Output of a DFT surrogate

InMnGe₂Se₂ in R3m, rhombohedral was studied in ML-DFT-HSE06, where its estimated band gap Eg equals 0.10 eV.

Within ML-DD-RSH-CAM with spin-orbit coupling, K₄CoIr₃S₈ in P3̄1m, trigonal is found to have an estimated band gap Eg of 2.32 eV.

Ba₄Zn₂SnGe₂O₁₂ in C2, monoclinic was studied in ML-DFT-HSE06, where its estimated band gap Eg equals 3.96 eV.

NiBr₂ (nickelous bromide) in P6₃/mmc, hexagonal was studied in ML-HSE06+D3, where its estimated band gap Eg equals 3.32 eV.